{"compound": "Ca2P2S6", "space_group": "No. 14", "system": "chlorine-on-sulfur substitution (Cl_{S}), at the allowed chemical potentials that minimize its formation energy", "method": "ML-r2SCAN with HSE06 band edges", "remark": "further charges may be stable", "formation energy with the Fermi level at midgap [eV]": 1.47}